Machine-learning estimates, not calculations

According to ML-predicted HSE06, a pair made of substitutional C and substitutional vanadium in germanium-I has a binding energy E_b for C_Ge (q = 0) + vanadium_Ge (q = +1) -> (C_Ge-vanadium_Ge) (q = +1) (energy released on pairing) of 0.08 eV.
At the ML-HSE06 level, a pair made of a Mo substitutional on Hf and a Si substitutional on Hf in hafnium dioxide (HfO2) (space group Pca2_1, no. 29) shows a binding energy E_b for Fermi level in the middle of the gap (energy released on pairing) of 0.4 eV.
According to ML-HSE06, Mg on Zr's site next to Mo on Zr's site in monoclinic ZrO2 (space group P21/c) has a binding energy E_b for Mg_Zr (q = -2) + Mo_Zr (q = +2) -> (Mg_Zr-Mo_Zr) (q = 0) (energy released on pairing) of 1.06 eV.
According to surrogate HSE06, a pair made of a Na substitutional on Zn and a W substitutional on Zn in zinc-blende ZnS (space group F-43m, no. 216) has a binding energy E_b for Fermi level in the middle of the gap (energy released on pairing) of 0.81 eV.
According to estimated HSE06, Zn on Ga's site next to interstitial Cl in wurtzite GaN (space group P63mc) has a binding energy E_b for Zn_Ga (q = 0) + Cl_i (q = +1) -> (Zn_Ga-Cl_i) (q = +1) (energy released on pairing) of 0.78 eV.
At the ML-HSE06 level, B on Ge's site next to interstitial K in zinc-blende SiGe (space group F-43m) (an ordered alloy) shows a binding energy E_b for Fermi level at the conduction band minimum (energy released on pairing) of 0.32 eV.
According to ML-estimated HSE06, a pair made of a C substitutional on O and a Sc substitutional on Ga in beta-gallia (space group C2/m, no. 12) has a binding energy E_b for Fermi level at the conduction band minimum (energy released on pairing) of -0.59 eV.
At the estimated HSE06 level, B on Al's site next to Sn on Al's site in wurtzite AlN (space group P63mc) shows a binding energy E_b for B_Al (q = 0) + Sn_Al (q = +1) -> (B_Al-Sn_Al) (q = +1) (energy released on pairing) of 0.21 eV.